Estimated by a model fitted to DFT

{"compound": "Fm-3m Cu(110) on P63/mmc WB2(0001)", "method": "surrogate r²SCAN+rVV10", "work of separation [J/m²]": 4.21}
{"compound": "cubic Cu3Au(100)/tetragonal Ca4Sb2O(001) interface", "method": "surrogate r²SCAN+rVV10", "remark": "this method failed a lab check: work of separation", "work of separation [J/m²]": 1.48}
{"compound": "hexagonal PdTe(0001)/hexagonal BaNiO3(10-10) interface", "method": "surrogate r²SCAN+rVV10", "remark": "this method failed a lab check: work of separation", "work of separation [J/m²]": 0.85}
{"compound": "trigonal Ni2In3(01-11)/InSe(0001) (P-6m2) interface", "method": "surrogate r²SCAN+rVV10", "remark": "this method failed a lab check: work of separation", "work of separation [J/m²]": 0.45}
{"compound": "trigonal Mg3Sb2(10-11)/trigonal Ag2BaS2(10-11) interface", "method": "surrogate r²SCAN+rVV10", "work of separation [J/m²]": 0.99}
{"compound": "Mo(110) on PbWO4(101) (scheelite structure)", "method": "surrogate r²SCAN+rVV10", "remark": "this method failed a lab check: a work of adhesion's change between two substrates", "work of separation [J/m²]": 0.85}
{"compound": "hexagonal Co(0001)/rhombohedral Ca2AsI(0001) interface", "method": "surrogate r²SCAN+rVV10", "remark": "this method failed a lab check: work of separation", "work of separation [J/m²]": 0.49}
{"compound": "hexagonal Zr(10-10)/cubic YIr2(110) interface", "method": "surrogate r²SCAN+rVV10", "work of separation [J/m²]": 4.67}